Approximate values from a learned model (not first-principles results)

When the (201) Nb2Cu2In surface (space group P4/mbm, tetragonal) is calculated with ML-r2SCAN, the r²SCAN adsorption energy of CO is -2.4 eV.
We ran ML-RPBE on the (101) L10 CoPd surface and found that its DFT (RPBE) adsorption energy for H* is -0.3 eV.
We ran an ML model of the study of adsorption in HSE06 (starting from r²SCAN's structures) on the (011) Ho2Zn3Si surface (space group Pmc21, orthorhombic) and found that its hydrogen adsorption energy calculated with the HSE06 hybrid functional is -0.7 eV.
We ran ML-RPBE on the (130) CaSc2Ag2Pd surface (space group Cmcm, orthorhombic) and found that its DFT (RPBE) adsorption energy for Cl* is -2.6 eV.
We ran ML-r2SCAN on the (111) Pd2P3 surface (space group P4/m, tetragonal) and found that its energy of sulfur adsorption with the regularized-restored SCAN (r²SCAN) functional is -0.6 eV.
We ran ML-RPBE on the (2-1-12) surface of Ti2CO2 (space group P-31m) and found that its DFT (RPBE) adsorption energy for N* is 0.0 eV.
We ran an ML model of the study of adsorption in HSE06+D4 (starting from r²SCAN's structures) on the (010) Ca2HfO4 surface (space group Pbam, orthorhombic) and found that its energy of adsorption of fluorine from D4-corrected HSE06 is 0.5 eV.
When the (110) surface of TiIrSn (space group F-43m) is calculated with ML-RPBE, the DFT (RPBE) adsorption energy for Cl* is -1.7 eV.